Surrogate-model predictions

| formula | functional | remark | result |
|---|---|---|---|
| RbYS₂(10-14) grown on rhombohedral germanium telluride (11-20) | surrogate r²SCAN+rVV10 | - | work of separation per unit area 0.4 J/m² |
| aluminum arsenide (110) grown on BST50(110) [perovskite (100)] | surrogate r²SCAN+rVV10 | - | work of separation per unit area 1.1 J/m² |
| Fd-3m ZrW2(110) on Pm-3m PbTiO3(110) | surrogate r²SCAN+rVV10 | this method failed a lab check: work of separation | work of separation per unit area 3.5 J/m² |
| strontium(001) deposited on N-terminated ε-TaN-structured tantalum nitride (11−21) | surrogate r²SCAN+rVV10 | this method has passed no lab check, and failed one on pairs that react | interface separation energy 2.2 J/m² |
| Fm-3m HfO2(111) on P63/mmc MoS2(0001) | surrogate r²SCAN+rVV10 | - | work of separation per unit area 0.4 J/m² |
| cobalt distannide (101) grown on strontium sulfide (100) | surrogate r²SCAN+rVV10 | this method failed a lab check: work of separation | work of separation per unit area 0.5 J/m² |
| TbMg(110) grown on chromium monoboride (111) | surrogate r²SCAN+rVV10 | - | work of separation per unit area 3 J/m² |
| pentatungsten trisilicide (110) grown on Nb₄AlC₃(0001) | surrogate r²SCAN+rVV10 | - | work of separation per unit area 4.6 J/m² |
| P63/mcm Sc5Si3(0001) on Fm-3m YP(100) | surrogate r²SCAN+rVV10 | - | work of separation per unit area 1.5 J/m² |
| TiIr₃(110) grown on HgCdTe₂(112) [zincblende (110)] | surrogate r²SCAN+rVV10 | this method failed a lab check: work of separation | work of separation per unit area 2.2 J/m² |
| C2/m TaAs2(10-1) on P63/mmc Cd(0001) | surrogate r²SCAN+rVV10 | - | work of separation per unit area 0.9 J/m² |
| cubic niobium nitride (100) grown on MnIr(110) | surrogate r²SCAN+rVV10 | - | work of separation per unit area 3 J/m² |
| Co(0001) on Co-ended CoSi(111) (FeSi structure) | surrogate r²SCAN+rVV10 | this method has passed no lab check, and failed one on pairs that react | interface separation energy 3.7 J/m² |
| copper diselenide (010) grown on platinum monogermanide (011) | surrogate r²SCAN+rVV10 | - | work of separation per unit area 0.7 J/m² |
| Fm-3m BaTe(100) on R-3m MgAl2Se4(0001) | surrogate r²SCAN+rVV10 | - | work of separation per unit area 0.2 J/m² |
| Ag₃Sn(001) grown on tantalum nitride (10-10) (P-6m2) | surrogate r²SCAN+rVV10 | - | work of separation per unit area 1.1 J/m² |
| dihafnium silicide (001) grown on molybdenum monocarbide (10-10) | surrogate r²SCAN+rVV10 | - | work of separation per unit area 5.5 J/m² |
| I4/mcm Mo5Si3(110) on I-42m Cu2HgSiTe4(110) | surrogate r²SCAN+rVV10 | this method failed a lab check: work of separation | work of separation per unit area 2.4 J/m² |
| Fd-3m YRh2(110) on P4/mmm CoPt(100) | surrogate r²SCAN+rVV10 | - | work of separation per unit area 4.5 J/m² |
| magnesium germanide (111) grown on zirconium molybdate (20-1) | surrogate r²SCAN+rVV10 | - | work of separation per unit area 1.2 J/m² |
| chromium monoboride (010) grown on molybdenum phosphide (10-11) | surrogate r²SCAN+rVV10 | - | work of separation per unit area 4.5 J/m² |
| dimolybdenum carbide (111) grown on iridium(100) | surrogate r²SCAN+rVV10 | - | work of separation per unit area 5.2 J/m² |
| Zr₅Si₃(10-10) grown on hafnium digermanide (021) | surrogate r²SCAN+rVV10 | - | work of separation per unit area 3 J/m² |
| cubic tantalum nitride (100) grown on actinium oxybromide (001) | surrogate r²SCAN+rVV10 | this method failed a lab check: work of separation | work of separation per unit area 0.5 J/m² |
| titanium diselenide (0001) grown on niobium-germanium(111) | surrogate r²SCAN+rVV10 | - | work of separation per unit area 2.3 J/m² |
| scandium(0001) deposited on Ca-terminated calcium titanate (010) | surrogate r²SCAN+rVV10 | this method failed a lab check: a work of adhesion's change between two substrates | interface separation energy 1.8 J/m² |
| HgIn(11-20) grown on ScPtSb(110) | surrogate r²SCAN+rVV10 | this method failed a lab check: work of separation | work of separation per unit area 1.5 J/m² |
| Ta₂Se₃(10-1) grown on titanium(10-11) | surrogate r²SCAN+rVV10 | - | work of separation per unit area 2.5 J/m² |
| Ca₃PN(110) grown on manganese(II) fluoride (100) | surrogate r²SCAN+rVV10 | - | work of separation per unit area 1.3 J/m² |
| P63/mmc RhTe(10-10) on I4/mmm Gd2BiO2(001) | surrogate r²SCAN+rVV10 | - | work of separation per unit area 2.3 J/m² |
| NbGa₃(101) grown on zirconium silicate (110) | surrogate r²SCAN+rVV10 | this method failed a lab check: work of separation | work of separation per unit area 1.1 J/m² |
| Sc₃InN(100) grown on Rb₂HgO₂(001) | surrogate r²SCAN+rVV10 | this method failed a lab check: work of separation | work of separation per unit area 0.4 J/m² |